Estimates for ideal, clean interfaces

With ML-predicted r2SCAN+rVV10, we obtain for the magnesium tantalate (101)/titanium dioxide (110) (P4_2/mnm) interface an ideal work of separation of 0.4 J/m^2.

With ML-predicted r2SCAN+rVV10, we obtain for the aluminum(110)/Cu2CdSnTe4(001) interface (remark: this method failed a lab check: work of separation) an ideal work of separation of 0.86 J/m^2.

With ML-predicted r2SCAN+rVV10, we obtain for the cadmium fluoride (111)/nickel chloride (0001) interface an ideal work of separation of 0.26 J/m^2.

With ML-predicted r2SCAN+rVV10, we obtain for the dititanium nitride (210)/chromium nitride (100) interface (remark: this method failed a lab check: work of separation) an ideal work of separation of 3.45 J/m^2.

With ML-predicted r2SCAN+rVV10, we obtain for the silver subfluoride (10-10)/lead sulfide (110) interface (remark: this method failed a lab check: work of separation) an ideal work of separation of 0.91 J/m^2.

With ML-predicted r2SCAN+rVV10, we obtain for the zirconium dihydride (101)/LiZn(100) interface an ideal work of separation of 1.74 J/m^2.

Calculations on the NbRu(110)/VNi3(112) interface with ML-predicted r2SCAN+rVV10 yield an ideal work of separation of 5.09 J/m^2.

With ML-predicted r2SCAN+rVV10, we obtain for the potassium magnesium fluoride (110)/lanthanum copper oxyselenide (100) interface an ideal work of separation of 0.89 J/m^2.

With ML-predicted r2SCAN+rVV10, we obtain for Pb(111) on MoB2(01−12) (rhombohedral MoB2 structure) (remark: this method has passed no lab check, and failed one on pairs that react) an ideal work of separation of 1.98 J/m^2.

Calculations on the barium oxide (100)/CZTS(001) interface with ML-predicted r2SCAN+rVV10 yield an ideal work of separation of 1.19 J/m^2.

Calculations on chromium(110)/rock salt-structured niobium carbide (110) with ML-predicted r2SCAN+rVV10 (remark: this method has passed no lab check, and failed one on pairs that react) yield an ideal work of separation of 4.35 J/m^2.

With ML-predicted r2SCAN+rVV10, we obtain for the thulium(0001)/rhodium silicide (110) interface an ideal work of separation of 3.72 J/m^2.

Calculations on the lithium(110)/hafnium oxide (010) (Pbca) interface with ML-predicted r2SCAN+rVV10 (remark: this method failed a lab check: work of separation) yield an ideal work of separation of 1.9 J/m^2.

With ML-predicted r2SCAN+rVV10, we obtain for the magnesium germanide (110)/trigonal silicon nitride (10-10) interface an ideal work of separation of 1.79 J/m^2.

With ML-predicted r2SCAN+rVV10, we obtain for the CaTi2O4(001)/Pd2B(101) interface an ideal work of separation of 2.07 J/m^2.

With ML-predicted r2SCAN+rVV10, we obtain for the Bi2TeO6(010)/lanthanum niobate (010) interface an ideal work of separation of 1.66 J/m^2.

Calculations on the barium bromide (001)/BaMg2Sb2(0001) interface with ML-predicted r2SCAN+rVV10 yield an ideal work of separation of 0.7 J/m^2.

Calculations on the rhodium(100)/iridium oxide (100) interface with ML-predicted r2SCAN+rVV10 yield an ideal work of separation of 3.35 J/m^2.

Calculations on the Sr3SnO(100)/Cd2GeAs4(001) interface with ML-predicted r2SCAN+rVV10 (remark: this method failed a lab check: work of separation) yield an ideal work of separation of 1.16 J/m^2.

With ML-predicted r2SCAN+rVV10, we obtain for the palladium(111)/zirconium(10-10) interface an ideal work of separation of 5.05 J/m^2.

With ML-predicted r2SCAN+rVV10, we obtain for the scandium monotelluride (10-10)/CuAu(110) interface an ideal work of separation of 1.08 J/m^2.

Calculations on the lithium peroxide (10-10)/neodymium diselenide (100) interface with ML-predicted r2SCAN+rVV10 yield an ideal work of separation of 0.67 J/m^2.

Calculations on P213 CoSi(111) on I41/amd TiO2(101) with ML-predicted r2SCAN+rVV10 (remark: this method failed a lab check: work of separation) yield an ideal work of separation of 1.34 J/m^2.

With ML-predicted r2SCAN+rVV10, we obtain for the molybdenum(100)/gadolinium antimonide (100) interface an ideal work of separation of 3.45 J/m^2.

Calculations on the hafnium diboride (0001)/zirconium dodecaboride (111) interface with ML-predicted r2SCAN+rVV10 yield an ideal work of separation of 8.93 J/m^2.

With ML-predicted r2SCAN+rVV10, we obtain for the RbLaSe2(10-14)/lutetium niobate (110) interface an ideal work of separation of 0.83 J/m^2.

With ML-predicted r2SCAN+rVV10, we obtain for the barium hexafluoronickelate(IV) (10-10)/ferroelectric orthorhombic zirconia(100) interface an ideal work of separation of 0.66 J/m^2.

With ML-predicted r2SCAN+rVV10, we obtain for the scandium diboride (11-20)/TbHg(110) interface an ideal work of separation of 3.07 J/m^2.

Calculations on the Ta2AlC(0001)/tellurium dioxide (100) interface with ML-predicted r2SCAN+rVV10 (remark: this method failed a lab check: work of separation) yield an ideal work of separation of 4.85 J/m^2.

With ML-predicted r2SCAN+rVV10, we obtain for niobium(110)/orthorhombic perovskite-structured calcium zirconate (001) (remark: this method failed a lab check: a work of adhesion's change between two substrates) an ideal work of separation of 1.96 J/m^2.

With ML-predicted r2SCAN+rVV10, we obtain for the calcium sulfate (100)/barium zinc oxysulfide (110) interface an ideal work of separation of 0.64 J/m^2.

With ML-predicted r2SCAN+rVV10, we obtain for the tantalum phosphide (101)/scandium monosilicide (111) interface an ideal work of separation of 2.52 J/m^2.